At 300 K, InSb0.25P0.75 has an ML-estimated high-frequency dielectric constant of 12.

At 300 K, CdH2 has an ML-estimated high-frequency dielectric constant of 5.7.

At 300 K, CaCuAgF5 has an ML-estimated high-frequency dielectric constant of 2.0.